In place of calculations or measurements, all entries below give a machine-learned model's estimate of what the named method would yield. Some random noise has been added.

For a system consisting of an overlayer of Rh(111) on X1 oxyorthosilicate-type La2SiO5(100) with Cl at a dose of 9.5e14 cm^-2 at the buried interface (remark: not checked against measurements), the estimated r2SCAN relaxed separation energy per unit area is about 0.4 J/m².
This section concerns Ru-ended caesium chloride-type RuSi(111) coated with Ag(111), with an amount of C equivalent to 0.17 ML at the boundary (remark: not checked against measurements), whose interfacial work of separation in estimated r2SCAN is 2.0 J/m².
In estimated r2SCAN+rVV10, the work of separation (relaxed separated slabs minus the joined interface, per unit area, with the impurity on its preferred side) associated with the Ti(0001)/Sr-ended SrHfO3(010) (orthorhombic perovskite structure) interface with B at 0.61 monolayer coverage (remark: this method failed a lab check: a work of adhesion's change between two substrates) is about 1.7 J/m².
For an overlayer of Ni(111) on matlockite-type LaOBr(001) with P at 0.73 monolayer coverage at the buried interface (remark: this method failed a lab check: a work of adhesion's change between two substrates), the film-substrate work of separation (including relaxation, with the impurity remaining on the surface where it is more stable) expected from estimated r2SCAN+rVV10 is 0.5 J/m².
If estimated r2SCAN+rVV10 is used for the Cr(110)/KCl(110) (rock salt structure) stack with Cl at 10.0 atoms per nm² between the layers (remark: this method failed a lab check: a work of adhesion's change between two substrates), the resulting work of separation (relaxed, with the impurity staying on whichever surface gives the lower energy) is 0.39 J/m2.
The estimated r2SCAN+rVV10 result for the work of separation after relaxation of β-gallia-type Ga2O3(100) covered first with 11.4 Al atoms per square nanometre and then with Bi(0001) (remark: this method failed a lab check: a work of adhesion's change between two substrates) is about 0.44 J/m².
We report the estimated r2SCAN impurity-modified work of separation for a film of TiAl(101) on TaN-ended Ta2N(11-21) (ε-Fe2N structure) with O at 2/3 monolayer coverage at the interface (remark: not checked against measurements) as 1.95 J/m2.
Evaluating the relaxed film-substrate work of separation for a film of W(110) on LaPO4(010) (monazite structure) with an amount of O equivalent to 0.83 ML at the interface (remark: not checked against measurements) with estimated r2SCAN gives 0.64 J/m2.
Based on estimated r2SCAN, the relaxed work of separation (impurity left on the energetically preferred surface) for a layer of Co(0001) on a substrate of Mo2C(101) (ζ-Fe2N structure) with C at an areal density of 8.3 nm^-2 sandwiched between them (remark: not checked against measurements) is estimated at about 4.16 J/m2.
Here the film-substrate work of separation (including relaxation, with the impurity remaining on the surface where it is more stable) for LaAlO3(10-10) (rhombohedral perovskite structure) covered first with N at a coverage of 0.17 ML and then with NiAl(110) (remark: not checked against measurements) is given by estimated r2SCAN as about 0.80 J/m2.
Estimated r2SCAN | Sn(100) in contact with Fe2P-type Pd2Si(11-21) across an interface containing O at 7.5 atoms per nm² (remark: not checked against measurements) | work of separation | 1.1 J/m²
As for Ni(001) bonded to MgTiO3(10-14) (ilmenite structure) with S impurities at 6.7e14 cm⁻² in between (remark: not checked against measurements), the work of separation (relaxed, with the impurity staying on whichever surface gives the lower energy) with estimated r2SCAN comes out at about 0.19 J/m².
Using estimated r2SCAN+rVV10, we find that the relaxed work of adhesion for Rh(111) on monazite-type LaPO4(010) with O at an areal density of 8.1 nm^-2 where the two meet (remark: this method failed a lab check: a work of adhesion's change between two substrates) is about 0.57 J/m2.
The estimated r2SCAN+rVV10 functional places the relaxed film-substrate work of separation for a film of NiAl(110) on Ti2N(110) (anti-rutile structure) with F at 0.58 monolayer coverage at the interface (remark: this method has passed no lab check, and failed one on pairs that react) at 0.6 J/m².
